Al0.6875Ga0.3125As0.5625Sb0.4375/Si0.40625Ge0.59375 on InP(001) | ML-HSE06 + SOC (remark: this method failed a lab check) | conduction-band offset (Si0.40625Ge0.59375 minus Al0.6875Ga0.3125As0.5625Sb0.4375): -0.73 eV
junction between In0.875Al0.125P0.9375Sb0.0625 and In0.875Ga0.125As0.5625P0.4375 (substrate: In0.25Ga0.75As(001)) | ML-HSE06 + SOC (remark: this method failed a lab check) | conduction-band offset (In0.875Ga0.125As0.5625P0.4375 minus In0.875Al0.125P0.9375Sb0.0625): -0.35 eV
junction between Si0.875Sn0.125 and Al0.3125Ga0.6875As0.875P0.125 (substrate: InP(001)) | ML-HSE06 + SOC (remark: this method failed a lab check) | conduction-band offset (Al0.3125Ga0.6875As0.875P0.125 minus Si0.875Sn0.125): 0.50 eV
In0.1875Ga0.8125As/AlAs on GaP(001) | ML-HSE06 + SOC (remark: this method failed a lab check) | conduction-band offset (AlAs minus In0.1875Ga0.8125As): -0.21 eV
junction between In0.0625Ga0.9375Sb and GaAs (substrate: GaAs(001)) | ML-HSE06 + SOC (remark: this method failed a lab check) | conduction-band offset (GaAs minus In0.0625Ga0.9375Sb): -0.11 eV
MgS0.9375Se0.0625/In0.25Al0.75P on In0.25Al0.75P(110) | ML-HSE06 + SOC (remark: this method failed a lab check) | conduction-band offset (In0.25Al0.75P minus MgS0.9375Se0.0625): -0.41 eV
junction between Si0.96875Sn0.03125 and Sn (substrate: GaAs(110)) | ML-HSE06 + SOC (remark: this method failed a lab check) | conduction-band offset (Sn minus Si0.96875Sn0.03125): 0.16 eV
GaSb/Al0.625Ga0.375Sb on InP(001) | ML-HSE06 + SOC (remark: this method failed a lab check) | conduction-band offset (Al0.625Ga0.375Sb minus GaSb): -0.03 eV
junction between AlSb and In0.8125Al0.1875As (substrate: GaAs(001)) | ML-HSE06 + SOC (remark: this method failed a lab check) | conduction-band offset (In0.8125Al0.1875As minus AlSb): -0.29 eV
junction between ZnSe0.3125Te0.6875 and In0.4375Al0.5625As0.375P0.625 (substrate: GaSb(001)) | ML-HSE06 + SOC (remark: this method failed a lab check) | conduction-band offset (In0.4375Al0.5625As0.375P0.625 minus ZnSe0.3125Te0.6875): -0.27 eV
junction between InAs0.8125P0.1875 and In0.625Ga0.375P0.5Sb0.5 (substrate: InAs(001)) | ML-HSE06 + SOC (remark: this method failed a lab check) | conduction-band offset (In0.625Ga0.375P0.5Sb0.5 minus InAs0.8125P0.1875): 0.47 eV
junction between GaP and In0.375Ga0.625As (substrate: GaAs(001)) | ML-HSE06 + SOC (remark: this method failed a lab check) | conduction-band offset (In0.375Ga0.625As minus GaP): -0.35 eV
In0.875Ga0.125As/In0.3125Ga0.6875As on InP(110) | ML-HSE06 + SOC (remark: this method failed a lab check) | conduction-band offset (In0.3125Ga0.6875As minus In0.875Ga0.125As): 0.04 eV
junction between AlAs0.5Sb0.5 and In0.5625Al0.4375P (substrate: In0.5Ga0.5As(001)) | ML-HSE06 + SOC (remark: this method failed a lab check) | conduction-band offset (In0.5625Al0.4375P minus AlAs0.5Sb0.5): -0.20 eV
Hg0.125Mg0.875Se0.625Te0.375/MgTe on AlAs(001) | ML-HSE06 + SOC (remark: this method failed a lab check) | conduction-band offset (MgTe minus Hg0.125Mg0.875Se0.625Te0.375): 0.43 eV
junction between GaSb and AlAs0.125P0.875 (substrate: InP(001)) | ML-HSE06 + SOC (remark: this method failed a lab check) | conduction-band offset (AlAs0.125P0.875 minus GaSb): -0.59 eV
junction between GaAs and In0.625Ga0.375P (substrate: In0.5625Al0.4375P(001)) | ML-HSE06 + SOC (remark: this method failed a lab check) | conduction-band offset (In0.625Ga0.375P minus GaAs): 0.08 eV
junction between In0.25Ga0.75N and Al0.125Ga0.875N (substrate: In0.1875Al0.8125N(10−10)) | ML-HSE06 + SOC (remark: this method failed a lab check) | conduction-band offset (Al0.125Ga0.875N minus In0.25Ga0.75N): 0.75 eV
junction between Al0.0625Ga0.9375Sb and In0.3125Al0.25Ga0.4375As0.3125Sb0.6875 (substrate: GaAs0.0625Sb0.9375(001)) | ML-HSE06 + SOC (remark: this method failed a lab check) | conduction-band offset (In0.3125Al0.25Ga0.4375As0.3125Sb0.6875 minus Al0.0625Ga0.9375Sb): -0.18 eV
GaAs0.5625Sb0.4375/Al0.625Ga0.375P0.75Sb0.25 on In0.0625Ga0.9375As(001) | ML-HSE06 + SOC (remark: this method failed a lab check) | conduction-band offset (Al0.625Ga0.375P0.75Sb0.25 minus GaAs0.5625Sb0.4375): -0.11 eV
GaAs/In0.3125Al0.6875As0.375Sb0.625 on In0.27Ga0.73As(110) | ML-HSE06 + SOC (remark: this method failed a lab check) | conduction-band offset (In0.3125Al0.6875As0.375Sb0.625 minus GaAs): 0.37 eV
Al0.4375Ga0.5625N/Mg0.25Zn0.75O on AlN(0001) | ML-HSE06 + SOC (remark: this method failed a lab check) | conduction-band offset (Mg0.25Zn0.75O minus Al0.4375Ga0.5625N): -0.63 eV
junction between AlAs0.5625Sb0.4375 and Hg0.1875Cd0.8125S (substrate: InP(001)) | ML-HSE06 + SOC (remark: this method failed a lab check) | conduction-band offset (Hg0.1875Cd0.8125S minus AlAs0.5625Sb0.4375): -1.11 eV
junction between In0.4375Al0.5Ga0.0625Sb and In0.5Al0.5Sb (substrate: Al0.6875Ga0.3125Sb(001)) | ML-HSE06 + SOC (remark: this method failed a lab check) | conduction-band offset (In0.5Al0.5Sb minus In0.4375Al0.5Ga0.0625Sb): 0.01 eV
junction between Mg0.1875Cd0.125Zn0.6875O and Cd0.25Zn0.75O (substrate: Mg0.1875Zn0.8125O(10−10)) | ML-HSE06 + SOC (remark: this method failed a lab check) | conduction-band offset (Cd0.25Zn0.75O minus Mg0.1875Cd0.125Zn0.6875O): -0.46 eV
junction between In0.4375Ga0.5625As and In0.4375Al0.5625As0.5625Sb0.4375 (substrate: InP(001)) | ML-HSE06 + SOC (remark: this method failed a lab check) | conduction-band offset (In0.4375Al0.5625As0.5625Sb0.4375 minus In0.4375Ga0.5625As): 0.80 eV
junction between Sn and Si0.15625Ge0.84375 (substrate: Si(001)) | ML-HSE06 + SOC (remark: this method failed a lab check) | conduction-band offset (Si0.15625Ge0.84375 minus Sn): 0.09 eV
MgS0.3125Se0.6875/In0.625Al0.125Ga0.25As on InP(001) | ML-HSE06 + SOC (remark: this method failed a lab check) | conduction-band offset (In0.625Al0.125Ga0.25As minus MgS0.3125Se0.6875): -0.97 eV
junction between Si and Si0.0625Sn0.9375 (substrate: Si0.875Ge0.125(001)) | ML-HSE06 + SOC (remark: this method failed a lab check) | conduction-band offset (Si0.0625Sn0.9375 minus Si): 0.20 eV
InN/In0.0625Ga0.9375As on GaAs(001) | ML-HSE06 + SOC (remark: this method failed a lab check) | conduction-band offset (In0.0625Ga0.9375As minus InN): 0.82 eV
junction between In0.25Ga0.75As0.1875Sb0.8125 and GaSb (substrate: AlSb(001)) | ML-HSE06 + SOC (remark: this method failed a lab check) | conduction-band offset (GaSb minus In0.25Ga0.75As0.1875Sb0.8125): 0.28 eV
junction between Hg0.25Mg0.75S and AlAs (substrate: GaAs(001)) | ML-HSE06 + SOC (remark: this method failed a lab check) | conduction-band offset (AlAs minus Hg0.25Mg0.75S): 0.54 eV